Output of a DFT surrogate (not first-principles results)

Compound  Space group  Method  Result
tetragonal CaMo2Ge2C (101)  P4/mmm  an ML model of the study of adsorption in HSE06 (starting from r2SCAN's structures)  CO adsorption energy (HSE06) -1.84 eV
rhombohedral Ni4Ga2Ge5 (0001)  R-3m  ML-RPBE  RPBE-calculated nitrogen adsorption energy ΔE_N* 1.35 eV
orthorhombic Au3Si5 (221)  Cmmm  ML-RPBE  *OH adsorption energy ΔE from RPBE -0.95 eV
hexagonal InNb6S8 (10-10)  P-6  ML-RPBE  *OH adsorption energy ΔE from RPBE -1.83 eV